Neural-network predictions for materials that may not exist (not simulated directly).

We ran ML-r2SCAN+rVV10 on cubic Pb7SnTe8 in Fm-3m, no. 225 and found that its mean lattice thermal conductivity with one isotope of each element at 300 K by the Boltzmann equation in r2SCAN is 1.08 W/(m K).
When tetragonal Zn2SnSe4 in I-4, no. 82 (calculated at 300 K) is calculated with ML-r2SCAN+rVV10, the isotopically pure lattice thermal conductivity is 6.5 W/(m K).
When amorphous Ge23Sn9Te68 is calculated with ML-r2SCAN with HSE06's shift (remark: a learned potential made the glass; this method failed a lab check), the predicted Tauc gap is 0.37 eV.
We ran ML-DFT-r2SCAN on tetragonal ZrCu2Zn5 in I4/mmm, no. 139 and found that its shear modulus is 50 GPa.